ML estimates for known or invented materials

[ML-r2SCAN with HSE06 band edges] Mg6GeO8 in Fm-3m, Mn on Ge's site (remark: further charges may be stable): (−1/0) thermodynamic transition level above the valence band edge = 4.38 eV
[ML-HSE06] Cd2ZnSe3 in Imm2, Co on Se's site (remark: further charges may be stable): (0/+1) thermodynamic transition level above the valence band edge = 0.91 eV
[ML-r²SCAN] GaPdY in Pnma: plasma frequency = 3.87 eV
[ML-HSE06] LaCuOS in P4/nmm, Sc on La's site (remark: further charges may be stable): (0/+1) thermodynamic transition level above the valence band edge = 0.01 eV